Machine-learning estimates for possibly hypothetical materials:

* Bi (R-3m), dilute Al solute: ML-r2SCAN+rVV10 ΔH_sol (elemental solute reference) 0.8 eV
* NiAl(110) contact to InSe monolayer: ML-r2SCAN+rVV10 unrelaxed work of adhesion 0.4 J m-2
* NaBi(CO3)2 (C2/c), C migration by the interstitial mechanism, charge: 2, path: the easiest: ML-r2SCAN on a learned potential's paths migration energy 0.8 eV
* BeIn4Se7 (C2), (101) surface: ML-r2SCAN IP 6.0 eV
* amorphous Al57Si39Ti4 oxide: ML-HSE06 (remark: a learned potential made the glass) estimated band gap including tail states 4.7 eV
* Ba₄RbTa₃S₁₂ (Im3̄m, no. 229): ML-r2SCAN formation energy -1.7 eV per atom
* non-crystalline SiBiCaOxNy (Si:Bi:Ca = 74:20:6, O:N = 72:28): ML-r2SCAN+rVV10 (remark: a learned potential made the glass) formation energy per atom -2.2 eV per atom
* ThP₂O₇ (thorium pyrophosphate) (P2₁, no. 4): ML-HSE06 estimated bandgap energy 7.4 eV
* non-crystalline AlLaSiOxNy (Al:La:Si = 54:24:22, O:N = 64:36): ML-HSE06 (remark: a learned potential made the glass) estimated band gap including tail states 4.0 eV
* Al₅O₃ (Cmc2₁, no. 36): ML-r2SCAN estimated bandgap energy 0.0 eV
* Sr3Ca3As4S16 (C2/m): ML-HSE06 estimated bandgap energy 2.8 eV
* GeAsSe(001) [Pnna] on a CsS(010) [Immm] substrate: ML-r2SCAN+rVV10 with HSE06 band edges VBM of GeAsSe relative to CsS -1.2 eV